Estimated by a model fitted to DFT

{"formula": "Ta₅Si₃(101)/BiGaO₃(001)", "xc": "surrogate r2SCAN+rVV10", "remark": "this method failed a lab check: work of separation", "ideal work of separation [J m-2]": 2.23}
{"formula": "AgLaOS(001)/Cu₂S(101)", "xc": "surrogate r2SCAN+rVV10", "ideal work of separation [J m-2]": 1.34}